Rough figures, taken from calculations and perturbed at random.

According to approximate r²SCAN, the energy of the lowest-lying structure found with net charge -3 and pair distance 3.53 Å, referenced to the closest pair for a defect pair of a F-on-O substitution and a Zr vacancy in ZrHfO4 (Pc, No. 7, ordered alloy) (remark: F_O–v_Zr can rearrange into a lower defect) equals about 0.7 eV.
According to approximate r²SCAN, the energy of the lowest-lying structure found with net charge -2 and pair distance 4.54 Å, referenced to the closest pair for a defect pair of a Sr-on-Hf substitution and a Ti-on-Hf substitution in monoclinic HfO2 (P2_1/c, No. 14) equals 0.14 eV.
Next is a defect pair of a N-on-O substitution and a Ta-on-Hf substitution in monoclinic HfO2, where approximate r²SCAN puts the energy of the lowest-lying structure found with net charge 0 and pair distance 4.49 Å, referenced to the closest pair at 0.4 eV.
The approximate r²SCAN prediction for the energy of the lowest-lying structure found with net charge +1 and pair distance 3.73 Å, referenced to the closest pair of a defect pair of a Li-on-Ga substitution and a N vacancy in GaN is about 1.42 eV.
Density functional theory with approximate r²SCAN puts the energy of the lowest-lying structure found with net charge -1 and pair distance 3.39 Å, referenced to the closest pair for a defect pair of a Hf-on-Ge substitution and a N-on-O substitution in α-quartz GeO2 at about -0.82 eV.
Next is a defect pair of substitutional Sb and substitutional Sn in Ge, where approximate r²SCAN puts the energy of the lowest-lying structure found with net charge +1 and pair distance 5.68 Å, referenced to the closest pair at 0.1 eV.
For a defect pair of an Al-on-Si substitution and a P-on-C substitution in 4H-SiC (P6_3mc, No. 186), approximate r²SCAN gives the energy of the lowest-lying structure found with net charge 0 and pair distance 3.61 Å, referenced to the closest pair as -0.14 eV.
The approximate r²SCAN value of the energy of the lowest-lying structure found with net charge 0 and pair distance 3.64 Å, referenced to the closest pair for a defect pair of a Ca-on-Al substitution and a S-on-N substitution in AlN is about -0.01 eV.
For a defect pair of a F-on-O substitution and an O vacancy in cubic Y2O3, the energy of the lowest-lying structure found with net charge +3 and pair distance 4.55 Å, referenced to the closest pair expected from approximate r²SCAN is about 0.36 eV.
At the approximate r²SCAN level, the energy of the lowest-lying structure found with net charge 0 and pair distance 4.2 Å, referenced to the closest pair for a defect pair of a F-on-O substitution and a Mg-on-Al substitution in theta-Al2O3 (C2/m, No. 12) is about 0.61 eV.
We report the approximate r²SCAN energy of the lowest-lying structure found with net charge -1 and pair distance 3.23 Å, referenced to the closest pair for As on N's site next to Ca on Ga's site in wurtzite GaN (P63mc) (remark: As_N–Ca_Ga can rearrange into a lower defect) as -1.3 eV.
